# ML estimates for materials that may not exist (not first-principles results)

formula & space group & system & theory & remark & result \\
\hline
tetragonal CuAlSe$_{2}$(101) contacted by tetragonal TaAs(103) & - & - & ML-r²SCAN+rVV10 with HSE06 band edges & this method failed a lab check & n-type Schottky barrier height 1.30 eV \\
GaMnSbSe & #1 & - & ML-r²SCAN and r²SCAN+rVV10 & - & high-frequency dielectric constant ε$_{∞}$ 11.6 \\
RhCoNb$_{2}$ & #123 & - & ML-r2SCAN & - & bulk resistivity at room temperature 20.1 μΩ-cm \\
CsTaInCu2Se2O4 & Pnma & - & ML-r²SCAN+rVV10 & - & B$_{0}$ 39.9 GPa \\
Pt$_{2}$Pd$_{27}$Ni$_{4}$TiMg$_{2}$ & #123 & - & ML-r2SCAN & - & modulus of rigidity 60 GPa \\
MgP2 & P21/c & - & ML-r2SCAN & - & static k value 8.5 \\
interface between Mo$_{3}$Pb and Al$_{2}$O$_{3}$, with 2 O/nm² at the interface & - & - & ML-r2SCAN & a learned potential made the glass; this method failed a lab check & EWF 4.45 eV \\
CsTiMoO4(AsO4) & P-1 & - & ML-r2SCAN & without LO-TO splitting & highest Γ-point phonon frequency 1000 cm⁻¹ \\
Ta$_{0.8}$Si$_{0.2}$O$_{2.4}$–AlGaAs$_{2}$ interface & - & - & ML-r²SCAN with hybrid band edges & a learned potential made the glass; this method failed a lab check & conduction band offset (insulator relative to the semiconductor) 0.44 eV \\
Pr$_{2}$OS$_{2}$ & #14 & - & ML-r²SCAN+rVV10 & - & effective mass (holes) 1.17 m_e \\
amorphous ZnBaGaO$_{x}$ (Zn:Ba:Ga = 65:23:12) & - & - & ML-r²SCAN+rVV10 & a learned potential made the glass & density 5.49 g/cc \\
magnesium telluride (MgTe) & #187 & neutral tellurium vacancy defect, tellurium-rich environment & ML-r2SCAN & - & ΔE$_{f}$ 3.57 eV \\
PbZr$_{0.25}$Ti$_{0.75}$O$_{3}$/La$_{0.5}$Y$_{0.5}$Ga$_{0.25}$Sc$_{0.75}$O$_{3}$ heterostructure (substrate: La$_{0.5}$Bi$_{0.5}$GaO$_{3}$(001)) & - & - & an ML model of a dielectric-dependent hybrid with spin–orbit coupling & this method failed a lab check & ΔE$_{v}$ (first layer relative to the second layer) 1.12 eV \\
Hf$_{2}$PdS$_{4}$ & #12 & - & ML-r2SCAN & - & static k value 20.6 \\
amorphous Ge–Si–Sb–Te–Se (15 at.% Ge, 29 at.% Si, 8 at.% Sb, 18 at.% Te and 30 at.% Se) & - & - & an ML model of a learned potential & - & density 4.14 g/cc \\
copper gallium diselenide (CuGaSe$_{2}$) & #122 & selenium vacancy defect & ML-DD-RSH-CAM & further charges may be stable & acceptor ionization energy (0/1−) 1.64 eV \\